Estimates, from a fitted model

For each compound: ML-estimated Young's modulus [GPa]; ML-estimated Knoop hardness [HV]; ML-estimated incompressibility [gigapascals]
Ba3Ti2S7: 62 235 53
C3Cr2Al2: 269 1128 186
CrNdHS5 (#14): 65 291 49.2
Er0.97Tb0.03H2: 141 398 88
Nb0.95V0.05C0.964 (#225): 474 2753 297